Estimates from a network trained on simulations for known or invented materials:

1. Ca8Ga2Pd (C2/m): ML-r²SCAN volume-specific absorption cross-section σ_abs/V of a small sphere in H₂O (700–1350 nm) 6.74 μm²/μm³